Values estimated by a neural network for materials that may not exist:

Crystal	Symmetry	Case	Method	Remark	Result
Ba₂Mn₃(SeO₃)₆	P2₁/c, #14	at 300 kelvin	ML-r2SCAN meta-GGA	-	κ-weighted median phonon speed 2.09 km/s
BeTe (110) (F4̄3m)/GdTaO₄ (111̄) (P2/c) junction	-	-	ML-r²SCAN+rVV10	-	shortest nearest-neighbor distance across the interface 1.53 Å
In0.0625Al0.5Ga0.4375Sb/AlAs0.5625Sb0.4375 on InP(110)	-	-	ML-HSE06 with spin–orbit coupling	-	predicted bandgap of the first layer 0.70 eV
film of NaCl (100) (Fm3̄m) on Au₂O₃ (010) (Fdd2)	-	-	ML-r²SCAN+rVV10 with HSE06 band edges	-	barrier height for electrons going from the substrate to the film 2.67 eV
CsY₂CuS₄	Cmcm, #63	antisite Cs on the Cu sublattice (Cs_Cu)	ML-HSE06 hybrid DFT	further charges may be stable	donor ionization energy (+/0) 1.45 eV
ScHfNiCu	F4̄3m, #216	-	ML-r2SCAN meta-GGA	-	lowest bulk plasmon energy 13.7 eV
Sr₂MnGaTe₅	Cmc2₁, #36	-	ML-r²SCAN+rVV10	-	magnetisation μ_0M 0.170 T
NbZrPd₂Al₂	P3̄m1, #164	-	ML-r2SCAN meta-GGA	-	plasmonic quality factor −ε_1/ε_2 at 633 nm 0.10
Mg3Fe2O5Br2	I4/mmm	-	ML-r²SCAN+U+rVV10 shifted to the HSE06 gap	-	energy at which direct absorption first reaches 10 per micrometre 3.88 eV
Mg₂In₈Sn₃Bi₂	Pmmm, #47	-	ML-r2SCAN meta-GGA	-	unscreened Drude plasma energy 6.25 eV
Ge₁₃Ni₂₇	P2₁, #4	-	ML-r²SCAN+rVV10	-	volume per atom 11.6 Å^3/atom
MgHg6Si4	P-6m2	-	ML-r2SCAN meta-GGA	-	ε_2 at 633 nm 27.8
C9H7BrMnN3O2	P-1	-	ML-r²SCAN+rVV10	-	valence-band separation E_v1 − E_v2 0.013 eV
Ti₈Nb₂Ir	C2/m, #12	-	ML-r2SCAN meta-GGA	probably metallic, and in good metals electrons carry most of the heat	minimum lattice thermal conductivity κ_min 0.88 W/m·K
CsRaAs	Pnma	-	ML-r2SCAN meta-GGA	-	elastic modulus 20.3 GPa
LaAg₄Al₈	I4/mmm, #139	-	ML-r2SCAN meta-GGA	-	absorptive part of the interband relative permittivity at 0.75 eV 62
ZrNbCN	Pnma, #62	-	ML-r2SCAN meta-GGA	-	volume per atom 11.7 Å^3/atom
SbAsSe₃	Pnma, #62	-	ML-r²SCAN+rVV10	-	zero-point energy 22.4 meV/atom
ScZr5N4	C2/m	-	ML-r2SCAN meta-GGA	-	universal anisotropy 0.29
CaYAg₂	P4̄m2, #115	-	ML-r2SCAN meta-GGA	-	elastic constant C44 21.9 GPa
Li2Tl4Pd3Br12	C2/m	-	ML-r²SCAN and r²SCAN+rVV10	-	high-frequency polarizability α_∞ 79 Å³ per formula unit
CaSe₂O₆	P3̄1m, #162	-	ML-r2SCAN meta-GGA	-	band gap pressure coefficient 16 meV/GPa
Sc₄SiCuSe₂	P3m1, #156	-	ML-r2SCAN meta-GGA	probably metallic, and in good metals electrons carry most of the heat	minimum lattice thermal conductivity κ_min 0.91 W/m·K
Ca₃Hf₃Zn₃SbPt₉	Cmcm, #63	-	ML-r2SCAN meta-GGA	-	rms Fermi velocity ⟨v_F²⟩^(1/2) 4.54 ×10⁵ m/s
ScZr₃P₄	P2/c, #13	-	ML-r2SCAN meta-GGA	-	unscreened Drude plasma energy 4.83 eV
Cu₃AgP₈	P1, #1	(100)-oriented surface	ML-r²SCAN+rVV10	-	predicted energy gap at the surface 0.41 eV
Ba3V4Ni2	P-43m	-	ML-r2SCAN meta-GGA	-	largest atomic magnetic moment 1.61 Bohr magnetons
Cs₃Sc₃NpSe₈	R3̄m, #166	-	ML-r²SCAN with spin–orbit coupling	-	coefficient α of the SOC-induced valence-band spin splitting 0.0000 eV Å
BaCdTl₃	I4mm, #107	-	ML-r2SCAN meta-GGA	-	R at λ = 450 nm 60.2 %
calcium titanosilicate	P4/mmm, #123	-	ML-r2SCAN meta-GGA	-	cohesive energy 6.47 eV atom⁻¹
BaCa₂Ge₃O₉	P1̄, #2	-	ML-r2SCAN meta-GGA	-	Debye temperature from the mean phonon frequency 693 K
La₂PdPt₃Ge₄	P4̄m2, #115	-	ML-r2SCAN meta-GGA	-	hyperbolic spectral bandwidth Δ(ħω) 0.000 eV